| formula | symmetry | method | E_CB2 − E_CB1 [eV] |
|---|---|---|---|
| Rb2K2HgSb2 | R-3m, #166 | ML-r2SCAN+rVV10 | 1.5 |